A fitted model's guesses for possibly hypothetical materials (not first-principles results).

Task: estimate the ML-r²SCAN result for RbBe$_{2}$BO$_{3}$F$_{2}$ [R$\bar{3}$c, rhombohedral] (remark: without LO-TO splitting).
Answer: highest zone-center phonon 1306 cm-1

Task: estimate the ML-r2SCANh result for Ti$_{2}$MnLiO$_{6}$ [R3, rhombohedral] (remark: without LO-TO splitting).
Answer: highest zone-center phonon 729 cm-1

Q: What does ML-r2SCANh give for Ta$_{2}$Sr$_{4}$O$_{9}$ [P6$_{3}$/m, hexagonal] (remark: without LO-TO splitting)?
A: The highest zone-center phonon is 832 cm-1.

Task: estimate the ML-r²SCAN result for Mo$_{2}$LaO$_{7}$F [P2/c, monoclinic] (remark: without LO-TO splitting).
Answer: highest zone-center phonon 982 cm-1

Q: What does ML-r2SCAN+U give for Nb3V4P8O27 [P-42m] (remark: without LO-TO splitting)?
A: The highest zone-center phonon is 1214 cm-1.

Task: estimate the ML-r²SCAN result for Ti7MnCu8O24 [P-1] (remark: without LO-TO splitting).
Answer: highest zone-center phonon 754 cm-1

Q: What does ML-r²SCAN give for Ga3Fe3Ge4 [Pnma] (remark: without LO-TO splitting)?
A: The highest zone-center phonon is 308 cm-1.

Q: What does ML-r²SCAN give for Sr$_{6}$YAlB$_{6}$O$_{18}$ [R$\bar{3}$, rhombohedral] (remark: without LO-TO splitting)?
A: The highest zone-center phonon is 1335 cm-1.

Task: estimate the ML-r2SCAN+rVV10 result for InSbS3 [Pnma] (remark: without LO-TO splitting).
Answer: highest zone-center phonon 333 cm-1

Task: estimate the ML-r2SCAN+rVV10 result for TiAl$_{2}$AuS$_{5}$ [C2/m, monoclinic] (remark: without LO-TO splitting).
Answer: highest zone-center phonon 480 cm-1

Q: What does ML-r2SCAN+rVV10 give for BaTiGe2Sb6Te14 [Pmn21] (remark: without LO-TO splitting)?
A: The highest zone-center phonon is 225 cm-1.

Q: What does ML-r²SCAN give for TlMoP$_{3}$O$_{12}$ [Cmc2$_{1}$, orthorhombic] (remark: without LO-TO splitting)?
A: The highest zone-center phonon is 1273 cm-1.

Task: estimate the ML-HSE result for Al$_{6}$Sr$_{6}$LiSbO$_{18}$ [R$\bar{3}$, rhombohedral] (remark: without LO-TO splitting).
Answer: highest zone-center phonon 942 cm-1

Task: estimate the ML-r2SCAN+U result for SrMn(SeO4)2 [R-3, no. 148] (remark: without LO-TO splitting).
Answer: highest zone-center phonon 881 cm-1

Q: What does ML-r²SCAN give for CoLi$_{4}$F$_{7}$ [P1, triclinic] (remark: without LO-TO splitting)?
A: The highest zone-center phonon is 615 cm-1.

Q: What does ML-r²SCAN give for ZnGeSb$_{2}$O$_{6}$ [P1, triclinic] (remark: without LO-TO splitting)?
A: The highest zone-center phonon is 781 cm-1.

Task: estimate the ML-r²SCAN result for C$_{5}$H$_{4}$CuN$_{3}$O [Pnma, orthorhombic] (remark: without LO-TO splitting).
Answer: highest zone-center phonon 3217 cm-1

Q: What does ML-r²SCAN give for SnCoTeO$_{6}$ [P$\bar{3}$1c, trigonal] (remark: without LO-TO splitting)?
A: The highest zone-center phonon is 698 cm-1.

Task: estimate the ML-r²SCAN result for TlSn2F5 [P3] (remark: without LO-TO splitting).
Answer: highest zone-center phonon 451 cm-1

Task: estimate the ML-r²SCAN result for PbSbO$_{2}$I [Cmcm, orthorhombic] (remark: without LO-TO splitting).
Answer: highest zone-center phonon 551 cm-1

Task: estimate the ML-r²SCAN result for In$_{2}$Tb$_{3}$P$_{3}$O$_{3}$ [P$\bar{1}$, triclinic] (remark: without LO-TO splitting).
Answer: highest zone-center phonon 539 cm-1

Task: estimate the ML-r²SCAN result for Rh$_{6}$Fe$_{21}$Nb$_{40}$Ti [R$\bar{3}$m, rhombohedral] (remark: without LO-TO splitting).
Answer: highest zone-center phonon 314 cm-1

Q: What does ML-r²SCAN give for V$_{2}$BaK$_{2}$O$_{7}$ [I4/mmm, tetragonal] (remark: without LO-TO splitting)?
A: The highest zone-center phonon is 814 cm-1.

Q: What does ML-r²SCAN give for Zr$_{2}$Gd$_{2}$O$_{7}$ [Cc, monoclinic] (remark: without LO-TO splitting)?
A: The highest zone-center phonon is 751 cm-1.

Task: estimate the ML-r2SCANh result for Ti$_{4}$Ca$_{3}$BaO$_{12}$ [P4/mmm, tetragonal] (remark: without LO-TO splitting).
Answer: highest zone-center phonon 836 cm-1

Task: estimate the ML-r²SCAN result for PtRuIn$_{2}$Sb$_{2}$ [P$\bar{1}$, triclinic] (remark: without LO-TO splitting).
Answer: highest zone-center phonon 220 cm-1

Q: What does ML-r²SCAN give for RuBaF$_{6}$ [R$\bar{3}$, rhombohedral] (remark: without LO-TO splitting)?
A: The highest zone-center phonon is 609 cm-1.

Task: estimate the ML-r²SCAN result for TaLiN$_{2}$ [R$\bar{3}$m, rhombohedral] (remark: without LO-TO splitting).
Answer: highest zone-center phonon 711 cm-1

Q: What does ML-r2SCAN+rVV10 give for SiH8BeF4LiPO [P21/c] (remark: without LO-TO splitting)?
A: The highest zone-center phonon is 3218 cm-1.

Task: estimate the ML-r²SCAN result for Sn$_{3}$Ta$_{2}$S$_{8}$ [Pbam, orthorhombic] (remark: without LO-TO splitting).
Answer: highest zone-center phonon 377 cm-1

Q: What does ML-r²SCAN give for Mo$_{2}$EuNaO$_{8}$ [I$\bar{4}$, tetragonal] (remark: without LO-TO splitting)?
A: The highest zone-center phonon is 911 cm-1.

Task: estimate the ML-r²SCAN result for Tm4Ru7Sn6 [Im-3m] (remark: without LO-TO splitting).
Answer: highest zone-center phonon 220 cm-1